Estimates, from a fitted model

# ML-estimated band gap [eV]; ML-estimated low-frequency dielectric constant; ML-estimated Debye temperature θ_D [K]; ML-estimated average volume per atom [Å³]; ML-estimated bulk modulus [GPa]
InCa<sub>2</sub>SbN<sub>4</sub> is 2.15, 19, 480, 13.66, 125
Sr<sub>1.6</sub>Ba<sub>0.4</sub>YGaS<sub>5</sub> is 3.13, 14, 290, 24.2, 52
GaSe<sub>0.9</sub>Te<sub>0.1</sub> [No. 187] is 1.93, 10, 210, 24.8, 34.0
In<sub>5</sub>GePb<sub>4</sub>Se<sub>12</sub> is 1.29, 49, 170, 27.3, 35.0
Ca3La3Fe5Se15 is 0.48, 24, 230, 23.4, 56
PbY<sub>2</sub>S<sub>4</sub> [No. 62] is 2.03, 29, 260, 23.9, 64
Cu<sub>0.9</sub>Fe<sub>0.1</sub>O is 1.59, 13, 370, 10.76, 146
KCa<sub>1.7</sub>La<sub>0.3</sub>Nb<sub>3</sub>O<sub>10</sub> is 3.51, 50, 450, 13.95, 97
Zn<sub>1.16</sub>Cu<sub>1.72</sub>Si<sub>0.099</sub>Sn<sub>0.891</sub>Se<sub>4</sub> is 1.12, 12, 250, 22.9, 60
GaYCd<sub>2</sub>Te<sub>5</sub> is 1.15, 15, 170, 31.3, 33.4
SnTl<sub>2</sub>Br<sub>6</sub> is 2.80, 14, 120, 31.9, 17.3
CoSF is 1.92, 8, 380, 13.74, 77
SnBeP<sub>2</sub> is 1.63, 12, 440, 19.68, 80
Cr4AgS8 is 1.00, 12, 310, 18.06, 84
Bi<sub>5</sub>KC<sub>2</sub>Cl<sub>10</sub> [No. 14] is 2.06, 15, 130, 28.2, 16.2
Sn<sub>2</sub>Zr<sub>3</sub>Ba<sub>9</sub>Se<sub>19</sub> is 1.47, 19, 200, 30.0, 39.3
N0.1C5.9H6 is 3.44, 3.7, 300, 9.51, 8.1
CuAl<sub>2</sub>V<sub>2</sub>O<sub>10</sub>H<sub>2</sub> is 2.48, 8, 560, 10.30, 95
Rb<sub>4</sub>Ag<sub>9</sub>Sb<sub>4</sub>Se<sub>12</sub> is 1.56, 14, 140, 27.9, 21.2
Li<sub>0.03</sub>Na<sub>0.97</sub>CdCO<sub>3</sub>F is 5.28, 11, 340, 12.74, 66
Li<sub>8</sub>GeSe<sub>6</sub> is 2.57, 9, 280, 19.75, 32.7
La2O13Br4 is 5.52, 8, 270, 15.83, 43.7
PbFe<sub>5</sub>NaO<sub>9</sub> is 1.84, 18, 410, 12.11, 132
Ba0.05Sr1.674H2.447Cl is 3.59, 9, 330, 17.85, 37.8